ML-r2SCAN+rVV10 gives a single calcium impurity atom in antimony (Sb) (space group R$\bar{3}$m, No. 166) an enthalpy of dissolution of the solute from its elemental form of -1.09 eV. ML-r²SCAN gives a-ZrO$_2$ covered by largely disordered Ta$_3$Ca, with 4.5 O/nm² at the interface (remark: a learned potential made the glass) a work per unit area to separate the interface without relaxation of 3.76 J/m2.